Rough figures, taken from calculations and perturbed at random

When Al on Zr's site next to Ta on Hf's site in HfZrO4 (space group Pc) (an ordered alloy) is calculated with approximate HSE06 hybrid DFT, the ε(−1/0) − E$_{v}$ is 5.01 eV.